Estimated by a model fitted to DFT

With ML-predicted HSE06 hybrid DFT, we obtain for the complex formed by N-site F and Ga-site Y in GaN (gallium nitride) an E_bind for neutral defects (isolated defects minus complex) of 0.8 eV.
With estimated HSE06 hybrid DFT, we obtain for the complex formed by O-site As and an Al vacancy in α-alumina an E_bind for Fermi energy at mid-gap (isolated defects minus complex) of 1.06 eV.
With ML-estimated HSE06 hybrid DFT, we obtain for the complex formed by O-site Br and Hf-site Sr in baddeleyite-type hafnium oxide an E_bind for Fermi energy at the conduction band edge (isolated defects minus complex) of 0.54 eV.
Calculations on the complex formed by Zn-site Fe and Te-site P in ZnTe (zinc telluride) with ML-HSE06 hybrid DFT yield an E_bind for (Fe_Zn–P_Te)[0] formed from Fe_Zn[1+] + P_Te[1-] (isolated defects minus complex) of 0.54 eV.
With ML-estimated HSE06 hybrid DFT, we obtain for Be on Si's site next to S on Si's site in diamond cubic Si in Fd-3m an E_bind for (Be_Si–S_Si)[0] formed from Be_Si[2-] + S_Si[2+] (isolated defects minus complex) of 2.2 eV.
With ML-HSE06 hybrid DFT, we obtain for the complex formed by Ti-site B and Sr-site Na in tetragonal strontium titanate an E_bind for (B_Ti–Na_Sr)[1-] formed from B_Ti[0] + Na_Sr[1-] (isolated defects minus complex) of -0.02 eV.
With surrogate HSE06 hybrid DFT, we obtain for the complex formed by Cl in an interstitial position and H in an interstitial position in c-boron nitride an E_bind for (Cl_i–H_i)[1+] formed from Cl_i[0] + H_i[1+] (isolated defects minus complex) of 1.35 eV.
With ML-predicted HSE06 hybrid DFT, we obtain for the complex formed by Zn-site Ca and Zn-site Ti in ZnO (zinc oxide) an E_bind for neutral defects (isolated defects minus complex) of 0.08 eV.
With surrogate HSE06 hybrid DFT, we obtain for the complex formed by Cr in an interstitial position and K in an interstitial position in diamond (carbon) an E_bind for (Cr_i–K_i)[1-] formed from Cr_i[1-] + K_i[1+] + e⁻ (isolated defects minus complex) of 2.61 eV.
With estimated HSE06 hybrid DFT, we obtain for the complex formed by O-site N and Cu in an interstitial position in argutite (germanium dioxide) an E_bind for Fermi energy at the conduction band edge (isolated defects minus complex) of 1.11 eV.
With ML-predicted HSE06 hybrid DFT, we obtain for the complex formed by Hf-site Na and Hf-site Ni in tetragonal HfSiO4 (hafnium silicate) in No. 141 an E_bind for neutral defects (isolated defects minus complex) of 0.97 eV.
Calculations on the complex formed by In-site Ge and Mn in an interstitial position in bixbyite indium oxide in No. 206 with ML-estimated HSE06 hybrid DFT yield an E_bind for Fermi level at the host's own trapped hole's level (isolated defects minus complex) of -1.23 eV.
Calculations on Zr on Mg's site next to a vacancy of O in MgO in Fm-3m with estimated HSE06 hybrid DFT yield an E_bind for (Zr_Mg–V_O)[2+] formed from Zr_Mg[2+] + V_O[0] (isolated defects minus complex) of 0.26 eV.
With estimated HSE06 hybrid DFT, we obtain for the complex formed by Se-site O and Zn-site Si in ZnSe (zinc selenide) an E_bind for Fermi energy at the conduction band edge (isolated defects minus complex) of 0.71 eV.
With surrogate HSE06 hybrid DFT, we obtain for the complex formed by O-site Te and vanadium in an interstitial position in baddeleyite (zirconia) an E_bind for (Te_O–vanadium_i)[7+] formed from Te_O[4+] + vanadium_i[3+] (isolated defects minus complex) of -1.36 eV.
With ML-HSE06 hybrid DFT, we obtain for the complex formed by O-site As and Ga-site Mn in monoclinic InGaZnO4 (IGZO) in No. 10 (compositionally ordered alloy) an E_bind for (As_O–Mn_Ga)[2+] formed from As_O[2+] + Mn_Ga[0] (isolated defects minus complex) of 0.85 eV.
With surrogate HSE06 hybrid DFT, we obtain for the complex formed by Si-site vanadium and Ni in an interstitial position in 4H-silicon carbide in No. 186 an E_bind for neutral defects (isolated defects minus complex) of 0.79 eV.
Calculations on the complex formed by substitutional Ag and Li in an interstitial position in Ge (germanium) with estimated HSE06 hybrid DFT yield an E_bind for (Ag_Ge–Li_i)[0] formed from Ag_Ge[1-] + Li_i[1+] (isolated defects minus complex) of 0.6 eV.
With surrogate HSE06 hybrid DFT, we obtain for C on N's site next to Fe on Al's site in wurtzite AlN in P63mc an E_bind for neutral defects (isolated defects minus complex) of 0.88 eV.
With ML-HSE06 hybrid DFT, we obtain for the complex formed by Si-site Na and Cr in an interstitial position in alpha-quartz silica an E_bind for (Na_Si–Cr_i)[2-] formed from Na_Si[3-] + Cr_i[1+] (isolated defects minus complex) of 3.59 eV.
Calculations on the complex formed by Ga-site Cd and F in an interstitial position in CuAu-I ordered In0.5Ga0.5As in No. 115 (compositionally ordered alloy) with ML-HSE06 hybrid DFT yield an E_bind for (Cd_Ga–F_i)[2-] formed from Cd_Ga[1-] + F_i[1-] (isolated defects minus complex) of -0.25 eV.
Calculations on S on P's site next to Se on P's site in zinc-blende GaP in F-43m with surrogate HSE06 hybrid DFT yield an E_bind for (S_P–Se_P)[2+] formed from S_P[1+] + Se_P[1+] (isolated defects minus complex) of -0.34 eV.
With ML-predicted HSE06 hybrid DFT, we obtain for Ag on Zr's site next to C on Hf's site in HfZrO4 in Pc (an ordered alloy) an E_bind for neutral defects (isolated defects minus complex) of 1.49 eV.
Calculations on Ti on Mo's site next to W on Mo's site in 2H-MoS2 in P63/mmc with ML-predicted HSE06 hybrid DFT yield an E_bind for (Ti_Mo–W_Mo)[0] formed from Ti_Mo[0] + W_Mo[0] (isolated defects minus complex) of -0.13 eV.
With ML-HSE06 hybrid DFT, we obtain for the complex formed by Sn-site Fe and Sn-site W in rutile tin dioxide in No. 136 an E_bind for Fermi energy at the conduction band edge (isolated defects minus complex) of 0.14 eV.
Calculations on Lu on Ge's site next to interstitial F in zinc-blende SiGe in F-43m (an ordered alloy) with ML-estimated HSE06 hybrid DFT yield an E_bind for Fermi energy at the conduction band edge (isolated defects minus complex) of 0.2 eV.
Calculations on the complex formed by P-site C and In-site Ti in InP (indium phosphide) with estimated HSE06 hybrid DFT yield an E_bind for Fermi energy at the valence band edge (isolated defects minus complex) of 0.41 eV.